Machine-learning estimates for known or invented materials:

Formula; Space group; Method; Result
SrYC2N4; P4mm; ML-optB86b-vdW; enthalpy of formation -0.88 eV per atom
Y3Hf10PdO25; Pnma; ML-r2SCAN, quasi-harmonic to first order; mean linear thermal expansion coefficient at 300 K from r2SCAN 7.4 ppm/K